# Values estimated by a neural network for known or invented materials

We ran ML-r2SCAN on ScVGe (No. 189) and found that its volume is 17.4 Å³/atom. When Ba24ThZr2TiO32 (Pca21) is calculated with ML-r2SCAN, the volume is 20.1 Å³/atom. We ran ML-r2SCAN on ErCu4Ge4O (Amm2) and found that its volume is 15.1 Å³/atom. When InS<sub>2</sub>Sb (No. 9) is calculated with ML-r2SCAN+rVV10, the volume is 24.5 Å³/atom. When Ti4CoIr (P4/mmm) is calculated with ML-r2SCAN, the volume is 14.8 Å³/atom. We ran ML-r2SCAN+U on V<sub>5</sub>SiSe<sub>8</sub> (No. 216) and found that its volume is 20.5 Å³/atom. When Rb<sub>2</sub>Np<sub>3</sub>VO<sub>12</sub> (No. 2) is calculated with ML-r2SCAN+U, the volume is 18.3 Å³/atom. When SrZn<sub>2</sub>S<sub>3</sub> (No. 36) is calculated with ML-HSEsol, the volume is 22.6 Å³/atom. We ran ML-PBEsol on Rb2Nb40Sb11Te4Br2 (Imm2) and found that its volume is 21.0 Å³/atom. When Os2IrGa (P21/m) is calculated with ML-r2SCAN, the volume is 14.2 Å³/atom. When Si11H12F2O4 (C2) is calculated with ML-r2SCAN+rVV10, the volume is 14.0 Å³/atom. When Hf<sub>4</sub>V<sub>5</sub>C<sub>4</sub>N<sub>5</sub> (No. 164) is calculated with ML-r2SCAN, the volume is 10.3 Å³/atom. We ran ML-r2SCAN on Ca<sub>4</sub>La<sub>12</sub>Sc<sub>3</sub>Ga<sub>2</sub>Ru<sub>15</sub> (No. 225) and found that its volume is 22.7 Å³/atom. When MgBON (No. 29) is calculated with ML-HSE06, the volume is 8.65 Å³/atom. We ran ML-r2SCAN on Zr2Pt9Cu (P4/mmm) and found that its volume is 15.7 Å³/atom. When ordered Sr<sub>0.5</sub>Ca<sub>0.5</sub>BiIrCl<sub>3</sub>F<sub>3</sub> (No. 216) is calculated with ML-r2SCAN, the volume is 21.3 Å³/atom. When ordered Ba<sub>0.5</sub>Ca<sub>0.5</sub>AuZn (No. 164) is calculated with ML-r2SCAN, the volume is 24.8 Å³/atom. When In<sub>24</sub>Al<sub>7</sub>SbP<sub>32</sub> (No. 215) is calculated with ML-r2SCANh, the volume is 24.5 Å³/atom. When BaBeCdWO6 (F-43m) is calculated with ML-HSE06, the volume is 11.8 Å³/atom. When BiSbF<sub>6</sub> (No. 31) is calculated with ML-r2SCAN, the volume is 15.8 Å³/atom. We ran ML-r2SCAN on Nb<sub>2</sub>Zn<sub>17</sub> (No. 166) and found that its volume is 14.3 Å³/atom. When IrCrB (No. 62) is calculated with ML-r2SCAN, the volume is 11.1 Å³/atom. When KTmAgO2 (Pc) is calculated with ML-r2SCAN, the volume is 18.0 Å³/atom. When Li<sub>3</sub>Y<sub>4</sub>Zr<sub>3</sub>Ag<sub>9</sub>Se<sub>6</sub>S<sub>12</sub> (No. 1) is calculated with ML-r2SCAN+rVV10, the volume is 21.6 Å³/atom.